Machine-learning estimates, not calculations

[ML-estimated HSE06] InGaZnO4 (P2/m), Hf on Ga's site next to interstitial H, an ordered alloy: binding energy for all-neutral constituents = -0.14 eV
[ML-HSE06] diamond, complex of substitutional titanium on the carbon sublattice and an extra, interstitial copper atom: binding energy of the complex formed via Ti_C(0) + Cu_i(-1) → Ti_C–Cu_i(-1) = 1.67 eV
[surrogate HSE06] zinc-blende GaAs, Si atom occupying a Ga site beside Li replacing a Ga atom: binding energy (positive if they attract) (Fermi level at the valence band's top) = 0.34 eV
[estimated HSE06] bixbyite Y2O3, N_O substitution paired with interstitial nickel: binding energy (positive if they attract) (Fermi level at the conduction band's bottom) = 0.07 eV
[estimated HSE06] β-Ga2O3 (C2/m), Sc on Ga's site next to interstitial Li: E_B (neutral) = 0.06 eV
[ML-estimated HSE06] cubic BN, interstitial K beside Be at a B site: defect-pair binding energy for Be_B(-1) + K_i(+1) → Be_B–K_i(0) = 1.13 eV
[ML-HSE06] wurtzite GaN, nearest-neighbor pair of a Li_i interstitial and an extra, interstitial Fe atom: binding energy (positive if they attract) (Fermi level at mid-gap) = -0.29 eV
[ML-HSE06] 3C-SiC (F-43m), complex of P substituting for C and Se in place of one Si atom: Fermi-level-dependent binding energy at the valence band's top = -1.1 eV
[estimated HSE06] Hf0.5Zr0.5O2 in hafnia's polar orthorhombic form, with Hf and Zr in alternate (001) planes, single Mn interstitial and a single F atom replacing O on neighbouring sites: reaction energy gain for F_O(+1) + Mn_i(0) → F_O–Mn_i(+1) = 0.12 eV
[ML-HSE06] diamond cubic Si, Ca_Si-Na_i pair: binding energy (positive if they attract) (Ca_Si(-2) + Na_i(+1) → Ca_Si–Na_i(-1)) = 1.12 eV
[surrogate HSE06] bulk 2H-WS2, nearest-neighbour configuration of substitutional Nb on the W site and a single Ag atom replacing W: complex binding energy, Ag_W(-1) + Nb_W(-1) → Ag_W–Nb_W(-2) = -0.3 eV
[surrogate HSE06] monoclinic HfO2, Cu_i-F_i complex: complex binding energy, Cu_i(+2) + F_i(-1) → Cu_i–F_i(+1) = 0.86 eV
[estimated HSE06] baddeleyite (ZrO2), Ba_Zr-La_Zr complex: neutral-state association energy = 0.63 eV
[estimated HSE06] SiGe, ordered as zinc blende (the real alloy is random), extra, interstitial Na atom beside Pt replacing a Ge atom: binding energy in the neutral charge state = 1.01 eV
[surrogate HSE06] wurtzite AlN, complex of Ge in place of one Al atom and an O interstitial: binding energy (positive if they attract) (Ge_Al(+1) + O_i(0) → Ge_Al–O_i(+1)) = -0.04 eV
[surrogate HSE06] germanium, Mn occupying one Ge site as a nearest neighbour of F substituting for Ge: binding energy for all-neutral constituents = 1.64 eV